Estimated by a model fitted to DFT

InGaZnO4 [P2/m], P on O's site next to a vacancy of Ga, an ordered alloy
functional: ML-HSE06 hybrid DFT
remark: shallow levels aren't counted
(+2/+1) CTL above the VBM: 1.93 eV

monoclinic hafnium oxide [P2_1/c], N interstitial adjacent to the N interstitial (N_{i}–N_{i})
functional: estimated HSE06 hybrid DFT
remark: shallow levels aren't counted
(0/-2) CTL above the VBM: 3.18 eV

diamond cubic Si [Fd-3m], interstitial Be next to interstitial K
functional: surrogate HSE06 hybrid DFT
complex binding energy (positive = bound) for E_F = E_v + E_g/2: 0.44 eV

cuprite cuprous oxide, Mg replacing Cu adjacent to the F interstitial (Mg_{Cu}–F_{i})
functional: ML-HSE06 hybrid DFT
complex binding energy (positive = bound) for p-type limit, E_F = E_v: 0.66 eV

Y3Al5O12 [Ia-3d], Cl migration by the interstitial mechanism, garnet, charge +3
functional: ML-r2SCAN meta-GGA
migration barrier: 1.54 eV

zinc-blende CdTe [F-43m], Cu on Cd's site next to interstitial Na
functional: surrogate HSE06 hybrid DFT
complex binding energy (positive = bound) for E_F = E_v + E_g/2: 0.45 eV

baddeleyite (zirconia), N replacing O adjacent to the Na interstitial (N_{O}–Na_{i})
functional: ML-estimated HSE06 hybrid DFT
complex binding energy (positive = bound) for neutral pair from neutral constituents: 3.93 eV

tantalum carbide [Fm-3m], diffusion of C-site Cu via C vacancies, rock-salt
functional: ML-predicted r2SCAN meta-GGA
migration barrier: 3.89 eV